| crystal | space group | system | functional | remark | result |
|---|---|---|---|---|---|
| InAlAs (In fraction 0.1875)/ZnSe, strained to InAs (110) | - | - | ML-HSE06 + spin-orbit coupling | this method failed a lab check | valence-band offset (In$_{0.1875}$Al$_{0.8125}$As minus ZnSe) 0.46 eV |
| SrZrO$_3$/Sr$_{0.5}$Pb$_{0.5}$SnO$_3$, strained to CaSnO$_3$ (001) | - | - | an ML model of a dielectric-dependent hybrid + spin-orbit coupling | this method failed a lab check | conduction-band offset (Sr$_{0.5}$Pb$_{0.5}$SnO$_3$ minus SrZrO$_3$) -1.51 eV |
| Mo$_3$Si/GaP (001) interface | - | - | ML-r2SCAN meta-GGA | - | interfacial energy per unit area (γ$_{int}$) 1.27 J/m^2 |
| single-layer ZrS$_3$ supported on NbSe$_2$ | - | - | ML-r2SCAN+rVV10 with HSE06 band edges | this method failed a lab check | n-type Schottky barrier height 1.06 eV |
| AuSeCl | I$\bar{4}$ | Cl monovacancy (V$_\text{Cl}$) | ML-r2SCAN+rVV10 with HSE06 band edges | further charges may be stable | (-1/0) level relative to the valence band maximum 1.37 eV |
| Na$_2$CaTaNb$_2$O$_6$ | Cmcm | - | ML-r2SCAN meta-GGA | - | K$_0$ 159 GPa |
| a-SiO$_2$/a-HfO$_2$ interface with Ga–P oxide interlayer (cation ratio 75:25) | - | - | ML-r2SCAN meta-GGA | a learned potential made the glass; this method failed a lab check; the HfO2 is largely crystalline | threshold-voltage change (ΔV$_{TH}$) -0.002 V |
| amorphous Zr90Hf10 oxide | - | - | ML-r2SCAN+rVV10 | a learned potential made the glass | formation energy -3.67 eV atom⁻¹ |
| Fm-3m SnTe(100) on P63/mmc Zr(10-11) | - | - | ML-r2SCAN+rVV10 | this method failed a lab check | work per unit area to separate the interface into two free surfaces 2.57 J/m^2 |
| ordered KMgSb$_{0.5}$P$_{0.5}$ | P4mm | - | ML-r2SCAN+rVV10 | - | CBM effective mass 0.261 m_0 |
| Hf$_4$CuSi$_4$/AlGaN$_2$ (10$\bar{1}$0) interface | - | - | ML-r2SCAN with HSE06 band edges | this method failed a lab check | n-type Schottky barrier height 1.41 eV |
| Co$_2$MnAl (111)/CrN (100) stack | - | - | ML-r2SCAN+rVV10 with HSE06 band edges | this method failed a lab check | n-type Schottky barrier height 0.39 eV |
| AgTeO$_2$F | P2$_1$/m | - | ML-HSE06 hybrid DFT | - | predicted VBM–CBM gap 3.32 eV |
| Hf in Ni at 800 K | - | - | ML-r2SCAN meta-GGA | - | grain boundary segregation free energy -0.88 eV |
| RbNbS$_6$ | Cc | - | ML-r2SCAN+rVV10 | - | CBM effective mass 4.4 m_0 |
| Ta$_3$H$_4$KBr$_7$O | P2$_1$ | - | ML-r2SCAN and r2SCAN+rVV10 | - | static relative permittivity 7.3 |
| TaRh$_3$/O-terminated diamond (111) interface | - | - | ML-r2SCAN with HSE06 band edges | this method failed a lab check | n-type Schottky barrier height 3.65 eV |
| Fe$_3$Bi$_2$Sb$_3$O$_{12}$ | C2/c | - | ML-r2SCAN meta-GGA | - | hole effective mass 5.7 m_0 |
| NaSr$_3$In$_2$SiSe$_5$S$_3$ | P2$_1$/c | - | ML-r2SCAN meta-GGA | - | optical permittivity ε$_{opt}$ 5.33 |
| Zr4WZn3 | P4/mmm | - | ML-r2SCAN meta-GGA | - | unscreened plasma frequency 3.22 eV |
| Li$_5$PCl$_2$ | R$\bar{3}$m | - | ML-r2SCAN meta-GGA | without LO-TO splitting | highest-frequency Γ mode without LO–TO splitting 485 cm⁻¹ |
| ordered RbLiSe$_{0.5}$S$_{0.5}$ | P4mm | - | ML-r2SCAN+rVV10 | without LO-TO splitting | highest-frequency Γ mode without LO–TO splitting 368 cm⁻¹ |
| ZrVO$_3$N | P2$_1$/c | - | ML-HSE06 hybrid DFT | - | optical permittivity ε$_{opt}$ 6.52 |
| Ag$_2$ZnSiSe$_2$S$_2$ | C2 | vacancy-mediated Ag self-diffusion, ion charge: 1, path: the easiest | ML-HSE06 on a learned potential's paths | - | diffusion barrier 0.38 eV |